Machine-learning estimates, not calculations

- Fm-3m SrS(100) on I41/a SrMoO4(001): ML-estimated r2SCAN+rVV10 separation work 0.44 J/m²
- tetragonal CuMnAs(100) on top of hexagonal Mg(0001): ML-estimated r2SCAN+rVV10 separation work 1.69 J/m²
- orthorhombic Ta5B6(010) on top of cubic HfRu(110): ML-estimated r2SCAN+rVV10 separation work 5.43 J/m²
- hexagonal Mg(0001) on top of cubic ZrMo2(111): ML-estimated r2SCAN+rVV10 separation work 3.3 J/m²
- orthorhombic Cu2SnTe3(010) on top of hexagonal Hf(0001): ML-estimated r2SCAN+rVV10 separation work 2.47 J/m²
- orthorhombic VB(111) on top of 1T'-MoTe2(001): ML-estimated r2SCAN+rVV10 separation work 1.08 J/m²
- cubic Fe(110) on top of C49 ZrSi2(021): ML-estimated r2SCAN+rVV10 separation work 3.68 J/m²
- I4/mcm SrS2(100) on C2/m As2Te3(001): ML-estimated r2SCAN+rVV10 separation work 0.47 J/m²
- Pt(111) on MoO2(−101) (tugarinovite structure): ML-estimated r2SCAN+rVV10 (remark: this method has passed no lab check, and failed one on pairs that react) ideal work of separation (W_sep) 1.12 J/m²
- I4/mcm Nb5Ge3(110) on P63/mmc InSe(0001): ML-estimated r2SCAN+rVV10 (remark: this method failed a lab check: work of separation) separation work 1.82 J/m²
- cubic InP(110) on top of cubic TiPtGe(100): ML-estimated r2SCAN+rVV10 separation work 1.82 J/m²
- trigonal TiTe2(0001) on top of tetragonal Co2B(101): ML-estimated r2SCAN+rVV10 separation work 1.44 J/m²
- hexagonal Sc5Ge3(10-10) on top of tetragonal TaP(101): ML-estimated r2SCAN+rVV10 separation work 3.32 J/m²
- α-Ti3SiC2(0001) on top of hexagonal GaN(10-10): ML-estimated r2SCAN+rVV10 (remark: this method failed a lab check: work of separation) separation work 4.02 J/m²
- NaTl-type LiGa(110) on top of cubic SrTe(100): ML-estimated r2SCAN+rVV10 (remark: this method failed a lab check: work of separation) separation work 0.47 J/m²
- tetragonal Ta5Si3(110) on top of chalcopyrite CaGeN2(110): ML-estimated r2SCAN+rVV10 (remark: this method failed a lab check: work of separation) separation work 2.95 J/m²
- AlB2-type ThNi2(0001) on top of Heusler Co2MnSn(111): ML-estimated r2SCAN+rVV10 separation work 4.85 J/m²
- Fm-3m Co2FeAl(100) on Pm-3m CoGa(111): ML-estimated r2SCAN+rVV10 separation work 3.9 J/m²
- NiAl(110)–ZrC(110) interface: ML-estimated r2SCAN+rVV10 (remark: this method has passed no lab check, and failed one on pairs that react) ideal work of separation (W_sep) 3.51 J/m²
- α-Pt2Si(101) on top of CdSb-type ZnAs(001): ML-estimated r2SCAN+rVV10 (remark: this method failed a lab check: work of separation) separation work 1.78 J/m²
- Ga(010)–Nb2O5(100) interface: ML-estimated r2SCAN+rVV10 (remark: this method failed a lab check: a work of adhesion's change between two substrates) ideal work of separation (W_sep) 0.74 J/m²
- cubic Co2MnSi(111) on top of orthorhombic KCuO2(010): ML-estimated r2SCAN+rVV10 (remark: this method failed a lab check: work of separation) separation work 0.64 J/m²
- cubic YPt3(110) on top of hexagonal Sc5Si3(10-10): ML-estimated r2SCAN+rVV10 separation work 5 J/m²
- tetragonal CoSn2(110) on top of olivine-type BeAl2O4(100): ML-estimated r2SCAN+rVV10 (remark: this method failed a lab check: work of separation) separation work 1.53 J/m²